A fitted model's guesses (not simulated directly)

P$_{17.2}$Sc$_{16.5}$O$_{62.9}$N$_{3.3}$ glass by ML-r2SCAN+rVV10 (remark: a learned potential made the glass) => density ρ 3.15 g/cm³
Bi$_{15.3}$Sn$_{10.6}$Zn$_{6.7}$Ga$_{6.7}$O$_{60.8}$ glass by ML-r2SCAN+rVV10 (remark: a learned potential made the glass) => density ρ 7.17 g/cm³
germanium-tellurium-selenium glass (29 at.% Ge, 8 at.% Te and 63 at.% Se) by ML-r2SCAN+rVV10 (remark: a learned potential made the glass) => density ρ 4.26 g/cm³
Y$_{27.2}$Sc$_{12.8}$O$_{60}$ glass by ML-r2SCAN+rVV10 (remark: a learned potential made the glass) => density ρ 4.75 g/cm³
non-crystalline iron-boron-phosphorus (86 at.% Fe, 9 at.% B and 5 at.% P) by ML-r2SCAN (remark: a learned potential made the glass) => density ρ 7.37 g/cm³
amorphous Ge65Ba32S3 by ML-r2SCAN+rVV10 (remark: a learned potential made the glass) => density ρ 5.15 g/cm³
non-crystalline nickel-calcium-zirconium (77 at.% Ni, 14 at.% Ca and 9 at.% Zr) by ML-r2SCAN (remark: a learned potential made the glass) => density ρ 6.99 g/cm³
amorphous As11Se12Sb4Te73 by ML-r2SCAN+rVV10 (remark: a learned potential made the glass) => density ρ 5.55 g/cm³